Task: estimate the ML-r²SCAN result for orthorhombic Zr5Mg2C3 (space group F222).
Answer: shear modulus G 63 GPa

Q: What does ML-r2SCAN+rVV10 give for Hf–Al–Zr–O–N glass (20 at.% Hf, 12.5 at.% Al, 9.2 at.% Zr, 21 at.% O and 37.4 at.% N) (remark: a learned potential made the glass)?
A: The Young's modulus E is 165 GPa.

Q: What does ML-r²SCAN give for hexagonal BaLaNd3Ge3O13 (space group P63)?
A: The ΔEf is -2.98 eV atom⁻¹.

Task: estimate the ML-HSE06 result for monoclinic KAsS4 (space group C2/c).
Answer: estimated band gap 2.48 eV

Task: estimate the ML-r2SCAN, quasi-harmonic to first order result for M'-type TbTaO4.
Answer: mean linear thermal expansion coefficient at 300 K from r2SCAN 7.1 10⁻⁶/K

Task: estimate the ML-r2SCAN+rVV10 result for monoclinic C8H14O6 (space group P21).
Answer: estimated band gap 5.43 eV

Task: estimate the ML-r2SCAN with HSE06 band edges result for an Y5Ge3/BAs (001) stack (remark: this method failed a lab check).
Answer: ΦBn 1.05 eV

Q: What does an ML model of the study of a defect (r2SCAN, against HSE06's band edges, with one trapped carrier's self-interaction removed) give for strontium on the magnesium site (Sr_Mg) in monoclinic Mg2ZnS3 (space group Cc) (remark: further charges may be stable)?
A: The defect formation enthalpy at mid-gap EF under the growth conditions most favourable to the defect is 1.21 eV.

Q: What does ML-r²SCAN give for rhombohedral CaZr4Al4Cu7 (space group R-3)?
A: The ΔEf is -0.34 eV atom⁻¹.

Task: estimate the ML-r²SCAN result for a (311) slab of cubic FeLa2Zn (space group Fm-3m).
Answer: E_vac − EF 2.75 eV

Task: estimate the ML-r²SCAN result for a (100) slab of tetragonal CaF2 (space group P4/nmm).
Answer: E_surf 0.63 J/m^2

Task: estimate the ML model of a dielectric-dependent hybrid with spin–orbit coupling result for the SrTiO3–KTa0.75Nb0.25O3 heterointerface, strained to Sr0.5Ca0.5HfO3 (001) (remark: this method failed a lab check).
Answer: CBO (KTa0.75Nb0.25O3 relative to SrTiO3) -0.20 eV

Q: What does ML-r2SCAN+rVV10 with HSE06 band edges give for the ZrSiTe/1L SnSe2 contact (remark: this method failed a lab check)?
A: The ΦBn is 0.24 eV.

Task: estimate the ML-r²SCAN result for the amorphous SiO2/HfO2 interface modified by an oxide layer of 75 at.% Eu and 25 at.% Ca on a cation basis (remark: a learned potential made the glass; this method failed a lab check; the HfO2 is largely crystalline).
Answer: ΔVt -0.537 V

Task: estimate the ML-HSE06 result for interstitial H in Rb3LiPu2Se6 (space group P-1) (remark: further charges may be stable).
Answer: (1+/0) CTL above the VBM 1.04 eV

Task: estimate the ML-r2SCAN+rVV10 result for tetragonal Mg3O2Se (space group P42/mnm).
Answer: estimated band gap 2.76 eV